## K2Ba3I2O9 [Pc]
ML-DFT-r2SCAN results
heat of formation: -1.8 eV/atom

## Ti8TeSe3S12 [P4/nmm]
ML-r2SCAN+D4 results
heat of formation: -1.4 eV/atom

## ordered Hg0.4Zn0.6S [No. 44]
ML-r2SCAN+rVV10 results
heat of formation: -0.6 eV/atom

## Ni2H2OsBr8Cl2 [P-1]
ML-r2SCAN+U+rVV10 results
heat of formation: -0.5 eV/atom

## Ca4MgO5 [No. 166]
ML-r2SCAN+U results
heat of formation: -3.2 eV/atom

## CaSe2SnS6 [C2/m]
ML-r2SCAN+rVV10 results
heat of formation: -0.6 eV/atom

## Ni7Pd5Pt3Rh [No. 99]
ML-DFT-r2SCAN results
heat of formation: 0.0 eV/atom

## C3Bi5As [No. 166]
ML-r2SCAN+rVV10 results
heat of formation: 0.2 eV/atom